Estimated by a model fitted to DFT

formula & space group & system & functional & remark & result \\
\hline
diamond-cubic germanium & Fd-3m, #227 & phosphorus on a lattice site next to the nitrogen interstitial & ML-predicted hybrid DFT (HSE06) & - & complex binding energy (Fermi level in the middle of the gap, > 0 is attractive) 0.74 eV \\
4H-SiC & P63mc & B on C's site next to Na on Si's site & ML-estimated hybrid DFT (HSE06) & - & complex binding energy (B_C (q = +1) + Na_Si (q = +1) -> (B_C-Na_Si) (q = +2), > 0 is attractive) 2.24 eV \\
β-Ga2O3 & C2/m & vacancy of Ga next to interstitial Na & ML-hybrid DFT (HSE06) & - & complex binding energy (V_Ga (q = -2) + Na_i (q = +1) -> (V_Ga-Na_i) (q = -1), > 0 is attractive) 2.32 eV \\
monoclinic HfO2 & P21/c & Se on O's site next to interstitial Cu & ML-predicted hybrid DFT (HSE06) & shallow levels aren't counted & transition level ε(2+/+) measured from the VBM 2.23 eV \\
ZrO2 & P42/nmc & He migration by the interstitial mechanism, tetragonal, charge 0 & surrogate DFT (r2SCAN) & - & migration barrier 1.23 eV \\
wurtzite gallium(III) nitride & - & interstitial ruthenium diffusion, charge state +1 & ML-hybrid DFT (HSE06) & - & migration barrier 1.44 eV \\
diamond cubic elemental silicon & - & arsenic on a lattice site next to the chromium interstitial & ML-hybrid DFT (HSE06) & shallow levels aren't counted & transition level ε(2+/+) measured from the VBM 0.61 eV \\
HfZrO4 & Pc & Mn migration by the interstitial mechanism, ordered ferroelectric, charge +3 & ML-predicted hybrid DFT (HSE06) & - & migration barrier 2.09 eV \\
alpha-Al2O3 & R-3c & Si on O's site next to interstitial Mn & surrogate hybrid DFT (HSE06) & shallow levels aren't counted & transition level ε(0/-) measured from the VBM 5.1 eV \\